Rough figures, taken from calculations and perturbed at random

Compound  Space group  Case  Theory  Remark  Result
4H-carborundum  -  As-for-Si substitution next to a F-for-C substitution  approximate hybrid DFT (HSE06)  -  transition level below conduction band (+2/+1) 1.27 eV
monoclinic ZrO2  P21/c  Ta on Zr's site next to a vacancy of O  approximate hybrid DFT (HSE06)  -  transition level below conduction band (+2/+1) 1.43 eV
rhombohedral lanthanum aluminum oxide  -  Si-for-Al substitution next to a Sr-for-La substitution  approximate hybrid DFT (HSE06)  -  transition level below conduction band (+1/0) 5.13 eV
hafnium zirconate  Pc  Y-for-Hf substitution, compositionally ordered alloy  approximate hybrid DFT (HSE06)  the host may rearrange around Y_Hf(+1)  transition level below conduction band (+1/0) 5.32 eV
rutile SnO2  P42/mnm  In on Sn's site  approximate hybrid DFT (HSE06)  -  transition level below conduction band (+1/0) 2.7 eV
elemental silicon  -  substitutional C next to N in an interstitial position  approximate hybrid DFT (HSE06)  -  transition level below conduction band (0/-1) 0.09 eV